Surrogate-model predictions

ML-HSE predicts that C on O's site next to interstitial K in HfO2 in Pca21 (remark: shallow levels aren't counted) has a transition level (+7/+5) above Ev of 2.13 eV.

ML-r²SCAN predicts that silicon-vacancy-assisted migration of silicon-site iron in SiC in #186 (4H, singly positive) has a migration barrier of 4.84 eV.

ML-HSE predicts that tin replacing aluminum neighboring nitrogen replacing oxygen in sapphire (Al₂O₃) (remark: shallow levels aren't counted) has a donor level (+1/0) above Ev of 1.99 eV.